At the ML-r2SCAN meta-GGA level, tetragonal Zr$_{5}$Mn$_{4}$La in P4/mmm, #123 shows a log moment slope with log volume of 0.85.

At the ML-r2SCAN meta-GGA level, rhombohedral Ti$_{2}$Zn$_{4}$Ni$_{3}$Pd$_{3}$ in R$\bar{3}$m, #166 shows a log moment slope with log volume of 5.14.